Formula & Symmetry & Functional & Result \\
\hline
trigonal NaYMo2O8 & P-3m1 & ML-DFT-r2SCAN & v_t 2.21 km s⁻¹ \\
orthorhombic BaAg5In2 & Immm & ML-DFT-r2SCAN & interband ε_2 at 0.5 eV 73 \\
orthorhombic Mn3O & Cmcm & ML-DFT-r2SCAN & interband ε_2 at 1.25 eV 17.9 \\
tetragonal Y3Hf9Nb2Si15P2 & I-4 & ML-r2SCAN+rVV10 & unscreened intraband plasma energy 2.58 eV \\
cubic BaGe2 & Fd-3m & ML-DFT-r2SCAN & inverse volume compressibility 41 GPa \\
orthorhombic GeO & Pnma & ML-r2SCAN+rVV10 & pressure derivative of the band gap -107 meV/GPa \\
monoclinic Li7Sn3 & P2_1/m & ML-DFT-r2SCAN & interband ε_2 at 0.75 eV 15.2 \\
trigonal Hg4TeSeSO & P3m1 & ML-DD-r2SCANH with spin-orbit coupling & E_g^dir − E_g (DD-r2SCANH) 0.021 eV \\